Machine-learning estimates, not calculations

## Al (100) on an Y2C3 (100) substrate
ML-r²SCAN+rVV10 results
work per unit area to separate the interface into two free surfaces: 1.76 J m-2

## HoS (100) on a ScGe (010) substrate
ML-r²SCAN+rVV10 results
work per unit area to separate the interface into two free surfaces: 1.85 J m-2

## C2/m TaAs2(10-1) on P-3m1 Pr2O2S(0001)
ML-r²SCAN+rVV10 results
remark: this method failed a lab check: work of separation
work per unit area to separate the interface into two free surfaces: 0.79 J m-2

## Pm-3m Sc3InN(100) on P42/mnm CoGa3(100)
ML-r²SCAN+rVV10 results
work per unit area to separate the interface into two free surfaces: 2.66 J m-2